Machine-learning estimates for known or invented materials (not simulated directly)

ML-r²SCAN predicts that ordered Al₂Sn₀.₀₆₂₅Ge₀.₉₃₇₅S [P4̄] has a hole mass of 1.20 m_e.

ML-r2SCAN+rVV10 gives Ca2LaNaSe4 [P2/m] a hole mass of 1.10 m_e.

ML-r²SCAN gives CuF₁₀SSn [P1] a hole mass of 13.5 m_e.

ML-r²SCAN gives Be₁₅NiO₁₆ [P1] a hole mass of 15.7 m_e.

ML-r²SCAN predicts that FSbSr₂ [I4̄2d] has a hole mass of 0.71 m_e.

ML-r²SCAN gives Ag₂AlCd₄FeS₈ [P2₁/c] a hole mass of 2.26 m_e.

ML-r2SCAN+rVV10 gives IrSbSe₄ [P1̄] a hole mass of 0.80 m_e.

ML-r²SCAN gives Sr2InReN4 [P-1] a hole mass of 1.44 m_e.

ML-r²SCAN predicts that O₁₉SrTe₅TiY₄ [P3̄c1] has a hole mass of 2.92 m_e.

ML-r²SCAN predicts that B₃La₃N₂₂Si₁₂ [P1̄] has a hole mass of 3.04 m_e.

ML-r²SCAN gives LiO₈ScW₂ [P31m] a hole mass of 3.7 m_e.

ML-r2SCAN+rVV10 predicts that K2Pb2US6 [C2/m] has a hole mass of 1.22 m_e.

ML-r²SCAN gives SnMn2SiSeS3 [P1] a hole mass of 2.03 m_e.

ML-r2SCAN+U gives BaIrO₄ [P1̄] a hole mass of 10.6 m_e.

ML-r²SCAN predicts that Ba₂CaCr₂O₆ [I4/mmm] has a hole mass of 3.3 m_e.

ML-r2SCAN+rVV10 predicts that Br₄Na [P1̄] has a hole mass of 2.24 m_e.

ML-r²SCAN predicts that S₃SbY [P2₁/m] has a hole mass of 0.74 m_e.

ML-r²SCAN gives CsGa₄Mg₅O₁₄V [C2/c] a hole mass of 5.5 m_e.

ML-r2SCAN+rVV10 gives ordered Mg₀.₂₅Cd₀.₇₅Sb₀.₅As₁.₅ [P1] a hole mass of 0.42 m_e.

ML-r2SCAN+rVV10 gives C₉H₆MnFN₃PS₃ [P1̄] a hole mass of 13.0 m_e.

ML-r²SCAN predicts that HfTe7Se8O32 [P1] has a hole mass of 5.3 m_e.

ML-r2SCAN+rVV10 predicts that GaH₂ [Pnna] has a hole mass of 0.94 m_e.

ML-r²SCAN predicts that CeF₆Pb [P2/c] has a hole mass of 2.09 m_e.

ML-r2SCAN+rVV10 predicts that Te6H12CaO12As2 [P-1] has a hole mass of 2.37 m_e.

ML-r2SCAN+U predicts that La5Ti9V6O30 [P212121] has a hole mass of 11.6 m_e.

ML-r²SCAN gives Sr6Bi2Y12O27 [R3] a hole mass of 5.9 m_e.

ML-r2SCAN+U predicts that Zn2GaV3O8 [C2/m] has a hole mass of 5.8 m_e.

ML-r2SCAN+U+rVV10 gives Al₂Cl₈V [Cmce] a hole mass of 37 m_e.

ML-r2SCAN, without spin-orbit coupling, averaged at 300 K, over all directions predicts that Se2In [P21/c] has a mean hole mass of 0.84 mₑ.

ML-r²SCAN gives Al₄GeO₈ [C2/m] a hole mass of 4.5 m_e.

ML-r²SCAN gives Bi₂CaO₁₂Sn₂W [P2₁] a hole mass of 3.8 m_e.

ML-HSE06 with spin-orbit coupling where it matters, averaged at 300 K gives Zn2SnAs2Br2 [P1] a mean hole mass in HSE06 of 0.41 mₑ.